* In4SnBi4Pb3 (space group R-3): ML-r2SCAN+rVV10 cohesive energy 2.72 eV atom⁻¹
* La3Ga5NbO14 (space group C2): ML-r2SCAN cohesive energy 5.89 eV atom⁻¹
* CaPd3Ge2 (space group P-3m1): ML-r2SCAN cohesive energy 4.33 eV atom⁻¹
* Mn7Sb3 (space group C2/m): ML-r2SCAN cohesive energy 3.16 eV atom⁻¹
* SrLa5AlAg3 (space group P-6m2): ML-r2SCAN cohesive energy 3.57 eV atom⁻¹
* Na2TiO3 (space group C2/c): ML-r2SCAN cohesive energy 5.22 eV atom⁻¹
* Fe2Pt3Zn2 (space group C2/m): ML-r2SCAN cohesive energy 4.53 eV atom⁻¹
* Rb7NaSb2S (space group P6_3mc): ML-r2SCAN+rVV10 cohesive energy 2.12 eV atom⁻¹